Task: estimate the ML-r2SCAN+SOC result for rubidium difluorophosphate (RbPO₂F₂) (space group Pnma).
Answer: r²SCAN bandgap including SOC 6.2 eV

Q: What does ML-r2SCAN+SOC give for CsAgOsBr6 (space group P312)?
A: The r²SCAN bandgap including SOC is 0.3 eV.

Q: What does ML-r2SCAN+SOC give for Be5Hf3F22 (space group P21212)?
A: The r²SCAN bandgap including SOC is 7.3 eV.

Q: What does ML-r2SCAN+SOC give for LiGaTeS (space group I2₁2₁2₁)?
A: The r²SCAN bandgap including SOC is 2.4 eV.

Task: estimate the ML-r2SCAN+SOC result for Cs₄Rb₂BiP (space group P-6m2).
Answer: r²SCAN bandgap including SOC 0.1 eV

Q: What does ML-r2SCAN+SOC give for Zr₇SiO₁₆ (space group P-1)?
A: The r²SCAN bandgap including SOC is 4.3 eV.

Q: What does ML-r2SCAN+SOC give for Ba₃Al₂O₅Cl₂ (space group I2₁3)?
A: The r²SCAN bandgap including SOC is 5.0 eV.

Task: estimate the ML-r2SCAN+SOC result for Ba₃Mo₂O₆N₂ (space group R-3m).
Answer: r²SCAN bandgap including SOC 3.5 eV

Task: estimate the ML-r2SCAN+SOC result for BaAs (space group P-6m2).
Answer: r²SCAN bandgap including SOC 0.3 eV

Task: estimate the ML-r2SCAN+SOC result for CaAsO₃ (space group P1).
Answer: r²SCAN bandgap including SOC 3.8 eV

Task: estimate the ML-r2SCAN+SOC result for C₁₆H₁₈Cl₂N₂OCd (space group P-1).
Answer: r²SCAN bandgap including SOC 2.9 eV

Q: What does ML-r2SCAN+SOC give for W3MoTe4Sn4 (space group Imm2)?
A: The r²SCAN bandgap including SOC is 0.3 eV.